At the ML-r²SCAN+U and HSE06 level, LaCu3FeTc3O12 (R-3m) shows an electronic dielectric constant of 7.93.
According to ML-r²SCAN+rVV10, P213 RhSi(100) on Im-3m Li(100), fit 3 (remark: this method failed a lab check) has a work per unit area to separate the interface into two free surfaces of 2.06 J/m^2.
According to ML-r²SCAN, Zr2Al2C (R-3m) has an electron-phonon resistivity at 300 K of 25.9 μΩ cm.
According to ML-r²SCAN+rVV10, PdSnSe3 (No. 12) has a valence-band hole effective mass of 1.03 mₑ.